Estimates, from a fitted model

Each compound, then its ML-estimated thermal conductivity κ [W m⁻¹ K⁻¹]
W₂SO₇ | 3.56
CoCd₃Te₄ | 1.64
SrCa2Sb2 | 2.97
CuCr₁.₁Si₀.₉S₄ | 1.26
BiSrBaS₃F | 0.78
HgTlTe₂ | 0.430
CuCr₀.₅₇Sn₁.₄₃S₄ | 1.08
La₀.₁₃Zr₀.₈₇O₁.₉₂₆ | 2.60
Fe₅La₃O₁₂ | 4.32
RbLu(WO4)2 | 2.71
CrAs₂ | 6.4
Ho₀.₂Zr₀.₈IrSb (F-43m) | 4.09
Ag₂Sr₁₂BaSe₂S₁₂ | 1.31
HgGeN₂ | 8.9
MgZnSi2P4 | 13.4
Zr₀.₂₆Mo₀.₇₄CoSb | 3.71
MgPN2 | 16.7
RbYS₈W₂ | 1.49
Nb₂Ba₇Si₄O₂₀ | 1.78
CuAsS₂ | 1.79
ScBr₃ | 1.70
RbB₃CO₆ | 2.63
FeYbSb | 3.10
Hf6NiBi2 | 11.3